Output of a DFT surrogate for possibly hypothetical materials (not simulated directly).

ML-r2SCAN gives Pt₃P₂S₈ (space group P-3m1) (absolute temperature 300 K) an isotope-pure lattice thermal conductivity (LTC) of 3.17 W m⁻¹ K⁻¹.
ML-r2SCAN+rVV10 with HSE06 band edges gives h-BN monolayer/In(101) (remark: this method failed a lab check) a barrier height Φ_Bn of 2.52 eV.
an ML model of a learned potential predicts that a-Si₀.₇₅Al₀.₁₄La₀.₁₁Ox has a density of 2.71 g/cm³.
ML-r2SCAN with HSE06 band edges gives the PdGa₅–c-BN(001) interface (remark: this method failed a lab check) a barrier height Φ_Bn of 3.22 eV.
ML-r2SCAN+rVV10 predicts that AgCu₂PS₄(010) [Pmn2₁] on top of Zr₂Si(211) [I4/mcm] (remark: this method failed a lab check) has a work of separation of 2.31 J/m2.
ML-r2SCAN+rVV10 gives a-Hf₀.₄La₀.₃₃Al₀.₂₇Ox (remark: a learned potential made the glass) an elastic modulus (E) of 113 GPa.
ML-r2SCAN+U predicts that K₃CoF₆ (space group C2/m) (remark: without LO-TO splitting) has a highest-frequency Γ mode without LO–TO splitting of 516 cm⁻¹.
ML-r2SCAN+rVV10 predicts that a single P ↔ S site swap in GeP₂S₇ (space group C2/m) (charge: 0) has an energy required to interchange two atoms on nearby lattice sites of 3.35 eV.
ML-r2SCAN+rVV10 with HSE06 band edges predicts that Cmmm Nb5B6(010) on C2/c PrNbO4(010) (remark: this method failed a lab check; 4f levels left out) has a barrier height Φ_Bn of 0.83 eV.
ML-PBEsol predicts that the (021) surface of Ta3NiSi5 (space group C2) has a surface formation energy of 2.44 J/m2.
ML-GW (G0W0 from r2SCAN) predicts that Ba3Si2 (space group P43212) has an estimated E_gap of 0.83 eV.
ML-r2SCAN+rVV10 with HSE06 band edges predicts that Fd-3m TiW(100) [bcc (100)] on P42/mnm SnO2(110) (remark: this method failed a lab check) has a barrier height Φ_Bn of -0.50 eV.